Estimated by a model fitted to DFT

I4/mcm V5Si3(100) on Pnnm OsSb2(110) by surrogate r2SCAN+rVV10 (remark: this method failed a lab check: work of separation) => W_sep 2.99 J m-2
LaRu2 (111) (Fd-3m)/SrHg (111) (Pm-3m) interface by surrogate r2SCAN+rVV10 => W_sep 2.02 J m-2
V (110) (Im-3m)/RuSb2 (101) (Pnnm) interface by surrogate r2SCAN+rVV10 (remark: this method failed a lab check: work of separation) => W_sep 3.6 J m-2
PrPt2 (110) (Fd-3m)/Zr2InN (0001) (P6_3/mmc) interface by surrogate r2SCAN+rVV10 => W_sep 3.84 J m-2
R-3c Ni3C(11-23) on Pmmn TaNi3(010) by surrogate r2SCAN+rVV10 => W_sep 4.45 J m-2
TiO2 (100) (P4_2/mnm)/AcOBr (001) (P4/nmm) interface by surrogate r2SCAN+rVV10 => W_sep 0.35 J m-2
Fm-3m TaN(100) on P21/c Ag2SiS3(001) by surrogate r2SCAN+rVV10 (remark: this method failed a lab check: work of separation) => W_sep 0.81 J m-2
Au (111) (Fm-3m)/ScB2 (0001) (P6/mmm) interface by surrogate r2SCAN+rVV10 => W_sep 3.46 J m-2
Fm-3m DyH2(110) on I4/mmm ZrH2(101) by surrogate r2SCAN+rVV10 => W_sep 1.53 J m-2
P-6m2 MoC(10-11) on Im-3m W(111) by surrogate r2SCAN+rVV10 => W_sep 5.64 J m-2
Sr2ZnN2 (001) (I4/mmm)/KTaO3 (110) (Pm-3m) interface by surrogate r2SCAN+rVV10 => W_sep 0.88 J m-2
V(110) on Al2SiO5(001) (andalusite structure) by surrogate r2SCAN+rVV10 (remark: this method failed a lab check: a work of adhesion's change between two substrates) => W_sep 1.83 J m-2
Pnma Pt2Ge3(001) on Fm-3m Co2MnSi(111) by surrogate r2SCAN+rVV10 => W_sep 3.47 J m-2
Cu3PSe4 (010) (Pmn2_1)/Sb2Te3 (0001) (R-3m) interface by surrogate r2SCAN+rVV10 => W_sep 0.27 J m-2
Hf2S (0001) (P6_3/mmc)/Mg3Sb2 (0001) (P-3m1) interface by surrogate r2SCAN+rVV10 (remark: this method failed a lab check: work of separation) => W_sep 2.2 J m-2
Sb(0001) on Na2O(110) (antifluorite structure) by surrogate r2SCAN+rVV10 (remark: this method failed a lab check: a work of adhesion's change between two substrates) => W_sep 0.47 J m-2
CuS2 (110) (Pa-3)/LiZnN (110) (F-43m) interface by surrogate r2SCAN+rVV10 (remark: this method failed a lab check: work of separation) => W_sep 1.14 J m-2
Fddd Sc2Te3(001) on Fd-3m Ca2Ta2O7(110) by surrogate r2SCAN+rVV10 => W_sep 0.64 J m-2
MgWO4 (110) (P2/c)/BaSnO3 (110) (Pm-3m) interface by surrogate r2SCAN+rVV10 => W_sep 1.51 J m-2
HfW2 (111) (Fd-3m)/LiPd (0001) (P-6m2) interface by surrogate r2SCAN+rVV10 => W_sep 4.45 J m-2
TiGa3 (001) (I4/mmm)/Al (111) (Fm-3m) interface by surrogate r2SCAN+rVV10 => W_sep 2.53 J m-2
Al (111) (Fm-3m)/Ni3P (101) (I-4) interface by surrogate r2SCAN+rVV10 => W_sep 3.29 J m-2
ScAlN2 (100) (Pmc2_1) [wurtzite (11-20)]/Ba3As2O8 (0001) (R-3m) interface by surrogate r2SCAN+rVV10 => W_sep 0.91 J m-2
CoGe (110) (C2/m)/Cd (10-11) (P6_3/mmc) interface by surrogate r2SCAN+rVV10 => W_sep 2.25 J m-2
Fm-3m Rh(111) on P2/c GdTaO4(010) by surrogate r2SCAN+rVV10 (remark: this method failed a lab check: work of separation) => W_sep 1.11 J m-2
Cs (110) (Im-3m)/Ca2Al2O5 (010) (Ima2) interface by surrogate r2SCAN+rVV10 (remark: this method failed a lab check: work of separation) => W_sep 0.57 J m-2
Pd (100) (Fm-3m)/KDyS2 (10-14) (R-3m) interface by surrogate r2SCAN+rVV10 (remark: this method failed a lab check: work of separation) => W_sep 1.66 J m-2
TiGa3 (001) (I4/mmm)/SnO (001) (P4/nmm) interface by surrogate r2SCAN+rVV10 (remark: this method failed a lab check: work of separation) => W_sep 1.5 J m-2
Pt3Sn (111) in contact with TiAl-ended antiperovskite-type Ti3AlN (001) by surrogate r2SCAN+rVV10 (remark: this method has passed no lab check, and failed one on pairs that react) => W_sep 3.73 J m-2
IrSi (011) (Pnma)/LiPd (0001) (P-6m2) interface by surrogate r2SCAN+rVV10 => W_sep 2.8 J m-2
Re (0001) in contact with tungsten carbide-type MoC (10−11) by surrogate r2SCAN+rVV10 (remark: this method has passed no lab check, and failed one on pairs that react) => W_sep 4.89 J m-2
TiN (100) (Fm-3m)/BiOF (001) (P4/nmm) interface by surrogate r2SCAN+rVV10 (remark: this method failed a lab check: work of separation) => W_sep 0.88 J m-2